According to ML-r2SCAN with HSE06 band edges, cobalt distannide/germanium (001) (remark: this method failed a lab check) has an electron barrier height of 0.66 eV.

At the ML-r2SCAN with HSE06 band edges level, Sn4As3 on Ge(110) (remark: this method failed a lab check) shows an electron barrier height of 0.60 eV.

At the ML-r2SCAN with HSE06 band edges level, TiGa3 on Si(001), with segregated Ba (remark: this method failed a lab check) shows an electron barrier height of 0.22 eV.

At the ML-r2SCAN with HSE06 band edges level, scandium trialuminide/zinc oxide (000-1) (remark: this method failed a lab check) shows an electron barrier height of -0.13 eV.

According to ML-r2SCAN with HSE06 band edges, HfGe on GaN(000-1) (remark: this method failed a lab check) has an electron barrier height of 0.67 eV.

At the ML-r2SCAN with HSE06 band edges level, Be5Au on AlN(0001) (remark: this method failed a lab check) shows an electron barrier height of 2.67 eV.

At the ML-r2SCAN with HSE06 band edges level, AuZn/aluminum nitride (0001) (remark: this method failed a lab check) shows an electron barrier height of 2.38 eV.

At the ML-r2SCAN with HSE06 band edges level, Pd3P/zinc sulfide (110) (remark: this method failed a lab check) shows an electron barrier height of 1.65 eV.

At the ML-r2SCAN with HSE06 band edges level, TiOs/diamond (111) (remark: this method failed a lab check) shows an electron barrier height of 4.13 eV.

According to ML-r2SCAN with HSE06 band edges, Ni2B on β-Ga2O3(100) (remark: this method failed a lab check) has an electron barrier height of 0.35 eV.

According to ML-r2SCAN with HSE06 band edges, hafnium digermanide/O-terminated diamond (001) (remark: this method failed a lab check) has an electron barrier height of 2.99 eV.

According to ML-r2SCAN with HSE06 band edges, VNi2/cadmium telluride (001) (remark: this method failed a lab check) has an electron barrier height of 0.50 eV.

According to ML-r2SCAN with HSE06 band edges, TaRh3/boron phosphide (110) (remark: this method failed a lab check) has an electron barrier height of 1.33 eV.

At the ML-r2SCAN with HSE06 band edges level, LaZn on α-Ga2O3(0001) (remark: this method failed a lab check) shows an electron barrier height of 0.00 eV.

According to ML-r2SCAN with HSE06 band edges, Er on c-BN(001) (remark: this method failed a lab check; 4f levels left out) has an electron barrier height of 3.45 eV.

At the ML-r2SCAN with HSE06 band edges level, AuSn on Si(111), with segregated P (remark: this method failed a lab check) shows an electron barrier height of 0.49 eV.